Approximate values from a learned model for possibly hypothetical materials (not first-principles results):

Compound; Symmetry; Case; Functional; Remark; Result
Sr₃MgSb₂O₉; P6₃/mmc; Li_Mg defect, under the most favorable growth conditions for the defect; ML-r2SCAN with HSE06 band edges; further charges may be stable; energy of defect formation with the Fermi level at the gap centre 0.10 eV
magnesium orthogermanate; P4₁22; Liᵢ defect; an ML model of the study of a defect (r2SCAN, against HSE06's band edges); further charges may be stable; ΔHf of the defect at EF = E_VBM + Eg/2 in its most favorable growth limit 0.61 eV
Mo₂Se₃S; P3m1; F_Se defect, under the most favorable growth conditions for the defect; ML-r2SCAN+rVV10 with HSE06 band edges; further charges may be stable; energy of defect formation with the Fermi level at the gap centre 1.28 eV
Ba3(BO3)P; P63/mmc; Nd on Ba's site, in the growth that favours it most; ML-r2SCAN with HSE06 band edges; further charges may be stable; energy of defect formation with the Fermi level at the gap centre 0.15 eV